Within ML-r2SCAN on a learned potential's paths, V_Co migration in Co20Ti3Y6 in Fm-3m (path: the easiest) is found to have a diffusion barrier of 1.22 eV.
Within ML-r2SCAN on a learned potential's paths, V_Ir migration in AcIrSe3 in Pnma (ion charge: 1, path: the easiest) is found to have a diffusion barrier of 2.40 eV.
Ni interstitial migration in NiZn3 in Pm-3m (path: the easiest) was studied in ML-r2SCAN on a learned potential's paths, where its diffusion barrier equals 0.43 eV.
Within ML-r2SCAN+rVV10 on a learned potential's paths, V_Zn migration in InPSeZn in R3m (ion charge: 2, path: the easiest) is found to have a diffusion barrier of 1.24 eV.
Within ML-r2SCAN on a learned potential's paths, Na migration by the interstitial mechanism in Na2Al2SeS3 in C2 (charge: 2, path: the easiest) is found to have a diffusion barrier of 0.22 eV.
Cu migration by the vacancy mechanism in Cu3Nb2O8 in P-1 (charge: 2, path: the easiest) was studied in ML-r2SCAN on a learned potential's paths, where its diffusion barrier equals 0.95 eV.
Within ML-HSE06 on a learned potential's paths, Ca migration by the vacancy mechanism in CaMg2O4 in I41/a (charge: 2, path: the easiest) is found to have a diffusion barrier of 1.29 eV.
V_P migration in GaP in F-43m (ion charge: -3, path: the easiest) was studied in ML-r2SCAN on a learned potential's paths, where its diffusion barrier equals 2.11 eV.